amorphous SiO2/HfO2 gate stack with 50% Gd–50% Sn oxide dipole layer by ML-r²SCAN (remark: a learned potential made the glass; this method failed a lab check; the HfO2 is largely crystalline) → threshold voltage shift ΔV_th -0.231 V
amorphous SiO2/HfO2 gate stack with 75% Ta–25% Mg oxide dipole layer by ML-r²SCAN (remark: a learned potential made the glass; this method failed a lab check; the HfO2 is largely crystalline) → threshold voltage shift ΔV_th -0.155 V